Estimates for ideal, clean interfaces

{"formula": "cubic BaTe(100)/tetragonal BaSrTi2O6(110) [perovskite (100)]", "xc": "estimated r2SCAN+rVV10", "work of separation [J/m²]": 0.65}
{"formula": "cubic SrMnO3(110)/rhombohedral CaCN2(01-12)", "xc": "estimated r2SCAN+rVV10", "work of separation [J/m²]": 1.02}
{"formula": "Pnma Fe3C(010) on P-3m1 MgO2H2(0001)", "xc": "estimated r2SCAN+rVV10", "remark": "this method failed a lab check: work of separation", "work of separation [J/m²]": 0.49}
{"formula": "Cmc21 Si2N2O(100) on Pnnm FeSe2(001)", "xc": "estimated r2SCAN+rVV10", "work of separation [J/m²]": 2.11}
{"formula": "Pca21 HfO2(110) on P2/c ScNbO4(110)", "xc": "estimated r2SCAN+rVV10", "work of separation [J/m²]": 3.03}
{"formula": "Pnma TiB(210) on Pm-3m NbIr3(100)", "xc": "estimated r2SCAN+rVV10", "work of separation [J/m²]": 5.13}
{"formula": "cubic LuMg(110)/monoclinic Ir4Si5(001)", "xc": "estimated r2SCAN+rVV10", "work of separation [J/m²]": 3.55}
{"formula": "orthorhombic LaRh(010)/hexagonal AgCoO2(0001)", "xc": "estimated r2SCAN+rVV10", "remark": "this method failed a lab check: work of separation", "work of separation [J/m²]": 2.8}